Surrogate-model predictions

Task: estimate the estimated r2SCAN+rVV10 result for a cubic BaZrO3(100)/cubic YNiBi(100) junction.
Answer: work of interfacial separation 1.5 J m-2